# Properties predicted by machine learning

Fm-3m Na2S(111) on P3121 AlAsO4(01-12), fit 2 / ML-r2SCAN+rVV10 (remark: this method failed a lab check) / work of separation: 0.98 J/m²